Rough figures, taken from calculations and perturbed at random

compound & system & functional & transition level below conduction band (+2/0) [eV] \\
\hline
cubic scandium(III) oxide & complex formed by silicon replacing scandium and silicon replacing scandium & approximate HSE06 & 0.85 \\